Machine-learning estimates, not calculations

We ran ML-r2SCAN+rVV10 on P63/mmc Zr2InN(10-10) on I41/a CaWO4(112) (remark: this method failed a lab check: work of separation) and found that its work of interfacial separation is 1.01 J/m². When a film of HfSe2 (0001) on Ca3AsN (100) is calculated with ML-r2SCAN+rVV10, the work of interfacial separation is 0.69 J/m².